According to ML-r2SCAN with hybrid band edges, BeO0.61N0.26 deposited on 1L WSe2 (remark: a learned potential made the glass; this method failed a lab check) has a conduction band offset (CBO, the insulator minus the semiconductor) of 2.98 eV.
At the ML-r2SCAN with hybrid band edges level, Nd0.7La0.3O1.09N0.27 deposited on InGaSb2 (remark: a learned potential made the glass; this method failed a lab check; 4f levels left out) shows a conduction band offset (CBO, the insulator minus the semiconductor) of 2.02 eV.
At the ML-r2SCAN with hybrid band edges level, SixGe1−xO2 (x = 0.7) deposited on 1L MoTe2 (remark: a learned potential made the glass; this method failed a lab check) shows a conduction band offset (CBO, the insulator minus the semiconductor) of 1.59 eV.
According to ML-r2SCAN with hybrid band edges, HoN deposited on Ge (remark: a learned potential made the glass; this method failed a lab check; 4f levels left out) has a conduction band offset (CBO, the insulator minus the semiconductor) of 0.87 eV.
At the ML-r2SCAN with hybrid band edges level, Y0.7Nb0.3O1.8 deposited on In2AsP (remark: a learned potential made the glass; this method failed a lab check) shows a conduction band offset (CBO, the insulator minus the semiconductor) of 2.43 eV.
At the ML-r2SCAN with hybrid band edges level, Si0.9B0.1S1.95 deposited on InAs (remark: a learned potential made the glass; this method failed a lab check) shows a conduction band offset (CBO, the insulator minus the semiconductor) of 3.41 eV.
According to ML-r2SCAN with hybrid band edges, Pr2Zr2O7 deposited on GaN (remark: a learned potential made the glass; this method failed a lab check; 4f levels left out) has a conduction band offset (CBO, the insulator minus the semiconductor) of 1.57 eV.
At the ML-r2SCAN with hybrid band edges level, Sm0.6Si0.4O1.7 deposited on GaN (remark: a learned potential made the glass; this method failed a lab check; 4f levels left out) shows a conduction band offset (CBO, the insulator minus the semiconductor) of 2.42 eV.